Machine-learning estimates, not calculations

- I-4 Ti3Ge(101) on R-3m Ba3V2O8(0001): ML-r2SCAN+rVV10 (remark: this method failed a lab check: work of separation) work of separation 1.25 J/m²
- cubic MgAu(111)/orthorhombic Sc2Se3(001) stack: ML-r2SCAN+rVV10 (remark: this method failed a lab check: work of separation) work of separation 0.91 J/m²
- Pm-3m ScAl3(111) on Pm-3m YAg(111): ML-r2SCAN+rVV10 work of separation 2.24 J/m²
- Fm-3m CaO(100) on Pnma NaMgF3(010): ML-r2SCAN+rVV10 work of separation 0.68 J/m²
- hexagonal Ti3SiC2(10-12)/rhombohedral NaRhO2(10-14) stack: ML-r2SCAN+rVV10 (remark: this method failed a lab check: work of separation) work of separation 2.98 J/m²
- Pnma Ni3B(010) on P-3m1 CaMg2As2(10-11): ML-r2SCAN+rVV10 (remark: this method failed a lab check: work of separation) work of separation 2.27 J/m²
- orthorhombic HfSi2(010)/cubic YIr2(100) stack: ML-r2SCAN+rVV10 work of separation 4.83 J/m²
- TaN(10-10) [P-62m]/orthorhombic PdGe(101) stack: ML-r2SCAN+rVV10 work of separation 2.9 J/m²
- Pnnm CrB4(101) on I4/mcm Cr5B3(001): ML-r2SCAN+rVV10 work of separation 5.91 J/m²
- Pm-3m BaSnO3(110) on Fm-3m CoO(100): ML-r2SCAN+rVV10 work of separation 1.23 J/m²
- Al(111) on a V2C(111) (ζ-Fe2N type) substrate: ML-r2SCAN+rVV10 (remark: this method has passed no lab check, and failed one on pairs that react) work of separation 3.25 J/m²
- tetragonal ThOS(001)/orthorhombic InS(100) stack: ML-r2SCAN+rVV10 work of separation 0.45 J/m²
- Pm-3n Mo3Ga(100) on R-3m Ba3Nb2O8(01-12): ML-r2SCAN+rVV10 (remark: this method failed a lab check: work of separation) work of separation 1.25 J/m²
- W(111) [Im-3m]/trigonal CaSb2O6(11-20) stack: ML-r2SCAN+rVV10 (remark: this method failed a lab check: work of separation) work of separation 3.68 J/m²
- tetragonal YSi2(001)/cubic V3Sn(100) stack: ML-r2SCAN+rVV10 work of separation 2.94 J/m²
- HfO2(010) [Pbca]/orthorhombic Ag2BaSnSe4(001) stack: ML-r2SCAN+rVV10 work of separation 1.22 J/m²
- tetragonal TiAl3(101)/tetragonal Ta2Se(001) stack: ML-r2SCAN+rVV10 work of separation 0.96 J/m²
- Ce(001) on a TaSi2(0001) (C40 type) substrate: ML-r2SCAN+rVV10 (remark: this method has passed no lab check, and failed one on pairs that react) work of separation 3.05 J/m²
- cubic LiCl(100)/monoclinic In2Ge2O7(010) stack: ML-r2SCAN+rVV10 work of separation 1.01 J/m²
- tetragonal Mo2N(100)/cubic LaS(100) stack: ML-r2SCAN+rVV10 work of separation 1.69 J/m²
- Ca(001) on a LiNbO3(11−20) (lithium niobate type) substrate: ML-r2SCAN+rVV10 (remark: this method failed a lab check: a work of adhesion's change between two substrates) work of separation 1.72 J/m²
- tetragonal Ta4N5(100)/orthorhombic Ni3B(010) stack: ML-r2SCAN+rVV10 work of separation 3.47 J/m²
- tetragonal Zr2Si(101)/monoclinic NdPO4(010) stack: ML-r2SCAN+rVV10 (remark: this method failed a lab check: work of separation) work of separation 1.38 J/m²
- tetragonal Ta2B(001)/hexagonal PrBr3(10-11) stack: ML-r2SCAN+rVV10 (remark: this method failed a lab check: work of separation) work of separation 1.13 J/m²